ML-HSE06 with spin–orbit coupling gives GaAs0.625P0.375/MgS0.4375Se0.5625 on Si0.75Ge0.25(001) (remark: this method failed a lab check) a valence band offset ΔE$_{v}$ (positive if lower in MgS$_{0.4375}$Se$_{0.5625}$) of 1.8 eV.
ML-HSE06 with spin–orbit coupling predicts that the Zn$_{0.5625}$Cd$_{0.4375}$S/Al$_{0.0625}$Ga$_{0.9375}$As heterojunction, (001) orientation, at the in-plane lattice constant of Zn$_{0.875}$Cd$_{0.125}$Se (remark: this method failed a lab check) has a valence band offset ΔE$_{v}$ (positive if lower in Al$_{0.0625}$Ga$_{0.9375}$As) of -1.4 eV.
ML-HSE06 with spin–orbit coupling predicts that the Al$_{0.375}$Ga$_{0.625}$Sb/GaAs$_{0.3125}$Sb$_{0.6875}$ heterojunction, (001) orientation, at the in-plane lattice constant of In$_{0.125}$Al$_{0.875}$Sb (remark: this method failed a lab check) has a valence band offset ΔE$_{v}$ (positive if lower in GaAs$_{0.3125}$Sb$_{0.6875}$) of -0.2 eV.
ML-HSE06 with spin–orbit coupling gives the Al$_{0.1875}$Ga$_{0.8125}$N/In$_{0.3125}$Al$_{0.6875}$N heterojunction, (0001) orientation, at the in-plane lattice constant of ZnO (remark: this method failed a lab check) a valence band offset ΔE$_{v}$ (positive if lower in In$_{0.3125}$Al$_{0.6875}$N) of 0.0 eV.
ML-HSE06 with spin–orbit coupling predicts that the Si$_{0.5}$Ge$_{0.4375}$Sn$_{0.0625}$/Si$_{0.90625}$Ge$_{0.09375}$ heterojunction, (001) orientation, at the in-plane lattice constant of Si (remark: this method failed a lab check) has a valence band offset ΔE$_{v}$ (positive if lower in Si$_{0.90625}$Ge$_{0.09375}$) of 0.6 eV.
ML-HSE06 with spin–orbit coupling gives the GaAs$_{0.3125}$Sb$_{0.6875}$/In$_{0.5625}$Ga$_{0.4375}$As heterojunction, (001) orientation, at the in-plane lattice constant of AlAs$_{0.8125}$P$_{0.1875}$ (remark: this method failed a lab check) a valence band offset ΔE$_{v}$ (positive if lower in In$_{0.5625}$Ga$_{0.4375}$As) of 0.7 eV.
ML-HSE06 with spin–orbit coupling predicts that the In$_{0.3125}$Ga$_{0.6875}$As$_{0.375}$P$_{0.625}$/Si$_{0.9375}$Ge$_{0.0625}$ heterojunction, (001) orientation, at the in-plane lattice constant of In$_{0.8125}$Al$_{0.1875}$As (remark: this method failed a lab check) has a valence band offset ΔE$_{v}$ (positive if lower in Si$_{0.9375}$Ge$_{0.0625}$) of -0.1 eV.
ML-HSE06 with spin–orbit coupling gives the Cd$_{0.0625}$Mg$_{0.9375}$Se$_{0.5}$Te$_{0.5}$/In$_{0.75}$Al$_{0.25}$P heterojunction, (001) orientation, at the in-plane lattice constant of InP (remark: this method failed a lab check) a valence band offset ΔE$_{v}$ (positive if lower in In$_{0.75}$Al$_{0.25}$P) of -0.3 eV.
ML-HSE06 with spin–orbit coupling gives the Al$_{0.5}$Ga$_{0.5}$As$_{0.5625}$P$_{0.4375}$/MgS$_{0.875}$Te$_{0.125}$ heterojunction, (001) orientation, at the in-plane lattice constant of GaAs (remark: this method failed a lab check) a valence band offset ΔE$_{v}$ (positive if lower in MgS$_{0.875}$Te$_{0.125}$) of 1.3 eV.
ML-HSE06 with spin–orbit coupling gives the Si$_{0.78125}$Ge$_{0.1875}$Sn$_{0.03125}$/AlAs$_{0.625}$Sb$_{0.375}$ heterojunction, (001) orientation, at the in-plane lattice constant of GaAs (remark: this method failed a lab check) a valence band offset ΔE$_{v}$ (positive if lower in AlAs$_{0.625}$Sb$_{0.375}$) of 0.0 eV.
ML-HSE06 with spin–orbit coupling gives AlAs0.4375P0.0625Sb0.5/Al0.75Ga0.25P on InP(001) (remark: this method failed a lab check) a valence band offset ΔE$_{v}$ (positive if lower in Al$_{0.75}$Ga$_{0.25}$P) of 0.4 eV.
ML-HSE06 with spin–orbit coupling predicts that the GaSb/Al$_{0.875}$Ga$_{0.125}$P heterojunction, (001) orientation, at the in-plane lattice constant of GaAs (remark: this method failed a lab check) has a valence band offset ΔE$_{v}$ (positive if lower in Al$_{0.875}$Ga$_{0.125}$P) of 1.9 eV.
ML-HSE06 with spin–orbit coupling predicts that the ZnS$_{0.875}$Te$_{0.125}$/In$_{0.625}$Al$_{0.375}$P heterojunction, (001) orientation, at the in-plane lattice constant of GaP (remark: this method failed a lab check) has a valence band offset ΔE$_{v}$ (positive if lower in In$_{0.625}$Al$_{0.375}$P) of -0.5 eV.
ML-HSE06 with spin–orbit coupling gives the Al$_{0.75}$Ga$_{0.25}$As$_{0.5625}$Sb$_{0.4375}$/In$_{0.5625}$Ga$_{0.4375}$As heterojunction, (110) orientation, at the in-plane lattice constant of In$_{0.03}$Al$_{0.97}$P (remark: this method failed a lab check) a valence band offset ΔE$_{v}$ (positive if lower in In$_{0.5625}$Ga$_{0.4375}$As) of 0.1 eV.
ML-HSE06 with spin–orbit coupling predicts that the AlAs$_{0.3125}$P$_{0.6875}$/InP$_{0.6875}$Sb$_{0.3125}$ heterojunction, (110) orientation, at the in-plane lattice constant of GaAs$_{0.55}$P$_{0.45}$ (remark: this method failed a lab check) has a valence band offset ΔE$_{v}$ (positive if lower in InP$_{0.6875}$Sb$_{0.3125}$) of -1.6 eV.
ML-HSE06 with spin–orbit coupling gives Zn0.4375Cd0.5625Se/In0.875Al0.125As on GaSb(001) (remark: this method failed a lab check) a valence band offset ΔE$_{v}$ (positive if lower in In$_{0.875}$Al$_{0.125}$As) of -0.7 eV.